Machine-learning estimates, not calculations

| formula | symmetry | system | theory | result |
|---|---|---|---|---|
| monoclinic HfO2 | P21/c | first-neighbour pair formed by Nb at a site normally held by Hf and the K_Hf substitutional defect | ML-predicted HSE06 | pair binding energy for a Fermi level at the host's own trapped hole's level 0.07 eV |
| α-quartz SiO2 | - | P substituting for Si adjacent to a single Na interstitial | ML-HSE06 | neutral complex dissociation energy 3.72 eV |
| wurtzite GaN | - | Zr on the Ga sublattice immediately neighbouring a single Sc atom replacing Ga | ML-predicted HSE06 | binding energy evaluated at the valence band's top 0.09 eV |
| bixbyite In2O3 | Ia-3 | Ta replacing an In atom beside Al substituting for In | surrogate HSE06 | pair binding energy (Al_In(0) + Ta_In(+2) → Al_In–Ta_In(+2)) 0.11 eV |
| InGaZnO4 | P2/m | Ti on Zn's site next to W on In's site, an ordered alloy | estimated HSE06 | binding energy in the neutral charge state -0.41 eV |
| 4H-SiC | - | Ti at a Si site beside C at a Si site | ML-estimated HSE06 | pair binding energy (C_Si(0) + Ti_Si(0) → C_Si–Ti_Si(0)) 0.07 eV |
| α-Al2O3 | - | In on Al's site next to interstitial Be | ML-estimated HSE06 | binding energy when E_F lies at the valence band's top -0.07 eV |
| Si-I | - | Si interstitial directly beside C substituting for Si | ML-estimated HSE06 | binding energy (positive if they attract) (between neutral defects) 1.39 eV |